Machine-learning estimates, not calculations

estimated r²SCAN+rVV10 run on P4/mmm TaRu(110) on I-42d AgAlS2(110) (remark: this method failed a lab check: work of separation) finished: interfacial work of separation = 2.06 J m⁻²
estimated r²SCAN+rVV10 run on VSi-terminated V₃Si (001)–Ag (001) interface (remark: this method has passed no lab check, and failed one on pairs that react) finished: interfacial work of separation = 2.58 J m⁻²